Approximate values from a learned model for real and hypothetical materials.

compound & symmetry & theory & mean electron mass [electron masses] \\
\hline
Ba4SeS3 & C2/m & ML-r2SCAN+rVV10 & 0.4 \\
rhombohedral BiPO$_{3}$ & No. 148 & ML-r²SCAN & 0.8 \\
tetragonal BaCa$_{2}$O$_{3}$ & No. 105 & ML-r²SCAN & 0.6 \\
monoclinic BaHfSi₂O₇ & C2, monoclinic & ML-r²SCAN & 0.7 \\